Compound  Symmetry  Method  Remark  Result
amorphous Se72Sb23Sc5  -  ML-r2SCAN+D3  a learned potential made the glass  ΔE_form -0.16 eV atom⁻¹
Cd3Al2Ge3O12 garnet  -  ML-DFT-r2SCAN  -  high-frequency dielectric constant ε_∞ (r2SCAN) 3.67
La3Pt on amorphous SiO2  -  ML-DFT-r2SCAN  a learned potential made the glass  unrelaxed W_ad 2.75 J/m²
HgH2PO4  P21/c  ML-r2SCAN+U  -  effective mass of holes 2.61 m₀